Surrogate-model predictions

α-Al2O3, interstitial F next to interstitial O by estimated HSE06 (remark: shallow levels aren't counted) => transition level for +1/0 relative to the VBM 1.48 eV